Sc2Zr2O7 (scandium zirconium oxide) in C2/m by ML-DFT (r2SCAN) -> shear modulus 36.3 GPa
C7Sc6Se6V6 in P-3m1 by ML-r²SCAN+rVV10 -> shear modulus 102 GPa
Nb-V-Rh compound NbV2Rh3 in P4/mmm by ML-DFT (r2SCAN) -> shear modulus 101 GPa
Cl16CrLa16Ni7O24 in P-1 by ML-r²SCAN+U -> shear modulus 35.4 GPa
Nb-Hg-Ir-W compound Nb4Hg3Ir24W in P-6m2 by ML-DFT (r2SCAN) -> shear modulus 137 GPa
Ca-Pd-Ga compound CaPd2Ga2 in Fddd by ML-DFT (r2SCAN) -> shear modulus 19.5 GPa
La6PS2Te3 in C2/m by ML-r²SCAN+rVV10 -> shear modulus 37.4 GPa
Ba3BeMg4Te10Zn2 in P2_1 by ML-r²SCAN+rVV10 -> shear modulus 16.7 GPa
Al8AsBaSr3Zn3 in Pm by ML-DFT (r2SCAN) -> shear modulus 34.7 GPa
AsCd2Ni3O8 in P4_332 by ML-DFT (r2SCAN) -> shear modulus 48.7 GPa
Ca13Fe3Mn6O27Si in I4_1/acd by ML-r²SCAN+U -> shear modulus 67 GPa
Hf-Zr compound HfZr3 in Imm2 by ML-DFT (r2SCAN) -> shear modulus 51 GPa
La2AuGa7 in P-4m2 by ML-DFT (r2SCAN) -> shear modulus 33.0 GPa
Ca3Zr4ZnO12 (calcium zirconium zinc oxide) in P-62c by ML-DFT (r2SCAN) -> shear modulus 60 GPa
Sr2Ga2Si (strontium gallium silicide) in C2/m by ML-DFT (r2SCAN) -> shear modulus 32.6 GPa
Pd2AuF6 (palladium gold fluoride) in C2/m by ML-r²SCAN+rVV10 -> shear modulus 10.8 GPa
CaTa3Ni3B3 in P-1 by ML-DFT (r2SCAN) -> shear modulus 94 GPa
Pd-Ti-Ba compound PdTi4Ba8 in C2/m by ML-DFT (r2SCAN) -> shear modulus 6.7 GPa
CuIn2O4 in Cm by ML-DFT (r2SCAN) -> shear modulus 51 GPa
Si15Sn2Xe in Pmma by ML-r²SCAN+rVV10 -> shear modulus 38.2 GPa
Na2IrB in Immm by ML-DFT (r2SCAN) -> shear modulus 18.9 GPa
Y8Al7RhO24 (yttrium aluminum rhodium oxide) in P-1 by ML-DFT (r2SCAN) -> shear modulus 114 GPa
Mn7NiO8Sb8Ta8 in P2/m by ML-DFT (r2SCAN) -> shear modulus 36.2 GPa
Ni3CoB4 (nickel cobalt boride) in Pmm2 by ML-DFT (r2SCAN) -> shear modulus 125 GPa